Estimates, from a fitted model

For each compound: ML-estimated linear thermal expansivity [×10⁻⁶ K⁻¹]; ML-estimated volume per atom [Å^3]; ML-estimated modulus of compression [GPa]; ML-estimated Debye temperature θ_D [K]; ML-estimated melting point [K]
BaO6Sr2Te | 10.7, 15.46, 110, 373, 2200
Rh5Si3 | 11.3, 13.13, 220, 378, 1800
Nb0.25V0.75C0.87 | 7.8, 10.08, 270, 824, 2900
Ca3.26Dy0.74Bi3 | 16.0, 31.4, 41, 190, 1700
W0.24Y0.76 | 8.5, 27.6, 59, 233, 1600
Ba5MnSe3S4 | 14.7, 29.9, 44, 208, 1600
Sn0.38Ti0.62Ru | 8.4, 15.11, 210, 438, 2100
B4MnSiV6 | 8.5, 10.37, 240, 770, 2300
Sm1.95Nd0.05H0.94 | 13.6, 23.5, 48, 217, 1200
hexagonal CMnNTi3 (No. 194) | 9.4, 11.62, 200, 603, 2200
NaV3Zn5O13 | 10.6, 12.26, 100, 431, 1300
BaMnS3Zn | 13.6, 23.3, 50, 277, 1500
FeSnZr | 10.9, 18.23, 120, 349, 1700
hexagonal BSeTa2 (No. 194) | 8.1, 14.82, 200, 365, 2500
Al3O12TbTl4 | 7.9, 11.68, 180, 402, 1500
tetragonal Fe0.95Co0.05Si2.33 (No. 123) | 9.7, 12.55, 160, 699, 1500